Estimated by a model fitted to DFT

Within ML-estimated HSE06 hybrid DFT, a nearest-neighbor Mo<sub>Hf</sub>–P<sub>O</sub> pair in baddeleyite-type hafnium(IV) oxide is found to have a binding energy E<sub>b</sub> ((Mo<sub>Hf</sub>-P<sub>O</sub>)[+7] formed from Mo<sub>Hf</sub>[+2] + P<sub>O</sub>[+5], positive if bound) of -1.62 eV.
A nearest-neighbor La<sub>Si</sub>–Se<sub>C</sub> pair in 4H-carborundum was studied in ML-HSE06 hybrid DFT, where its binding energy E<sub>b</sub> ((La<sub>Si</sub>-Se<sub>C</sub>)[+2] formed from La<sub>Si</sub>[0] + Se<sub>C</sub>[+2], positive if bound) equals 0.76 eV.
Migration of the Ni<sub>Zr</sub>–V<sub>Zr</sub> pair in tetragonal zirconium(IV) oxide in P4<sub>2</sub>/nmc (+2 charge state) was studied in surrogate r2SCAN meta-GGA, where its migration barrier equals 3.28 eV.